# Estimates from a network trained on simulations for real and hypothetical materials

Ca2ScGa3TeSe6 (Cmc2_1) by ML-r2SCAN and r2SCAN+rVV10 → static dielectric constant 14
Tl3Ga5Hg2Se10 (I-42d) by ML-r2SCANh → static dielectric constant 20
Co4SnS8 (F-43m) by ML-r²SCAN → static dielectric constant 14
ScSbS3 (Pnma) by ML-r2SCAN and r2SCAN+rVV10 → static dielectric constant 24
K2Rb2TiMnO6 (P-3m1) by ML-r2SCAN+U, with HSE06's ε∞ → static dielectric constant 12
Cs2MoO2S2 (P2_1/c) by ML-r2SCAN and r2SCAN+rVV10 → static dielectric constant 6.0
Cs3Rb2La2Br11 (C2/m) by ML-r2SCAN+rVV10 → static dielectric constant 6.5
BiSnSbO6 (P-31c) by ML-r²SCAN → static dielectric constant 25
yttrium vanadate (YVO4) (I4_1/a) by ML-r²SCAN → static dielectric constant 16
Ca3Ga2P4 (C2/c) by ML-r²SCAN → static dielectric constant 19
NaVBr3 (P2_13) by ML-r2SCAN and r2SCAN+rVV10 → static dielectric constant 6.4
GeRuS (R-3) by ML-r2SCAN+rVV10 → static dielectric constant 30
CdHgTe2Se3 (P-1) by ML-r2SCANh → static dielectric constant 23
Ti4RuO10 (P42/mnm) by ML-r2SCANh → static dielectric constant 145
ZnFe2F6 (P2_1/c) by ML-r2SCAN+rVV10 and HSE06 → static dielectric constant 6.4
BaHf(AsO4)2 (P-3) by ML-r²SCAN → static dielectric constant 14
NaGdZnTe3 (Cmcm) by ML-r2SCAN+rVV10 and PBEsol → static dielectric constant 16
perovskite neodymium scandium oxide by ML-r²SCAN → static dielectric constant 24
NaCrV4O12 (P-3m1) by ML-r2SCAN+U and HSE06 → static dielectric constant 10
LaWO4Cl (C2/m) by ML-r2SCAN and HSE06 → static dielectric constant 9
Ti3Sn7O20 (Cmmm) by ML-r²SCAN → static dielectric constant 22
Na2Mn2MoO2F8 (Cmcm) by ML-r2SCAN+U and HSE06 → static dielectric constant 8
chalcopyrite lithium gallium diselenide by ML-PBEsol+U → static dielectric constant 8
LiGa3P2Se2 (P-4m2) by ML-r²SCAN → static dielectric constant 10